According to ML-r²SCAN+rVV10, TmNaTe₂ in P-42₁m, tetragonal (at 300 kelvin) has a phonon thermal conductivity of the isotopically pure crystal of 2.13 W/(m·K). According to ML-DFT-r2SCAN, the (10-1) surface of Rb3ReSe5 in P-1 has a VBM depth below vacuum of 4.06 eV.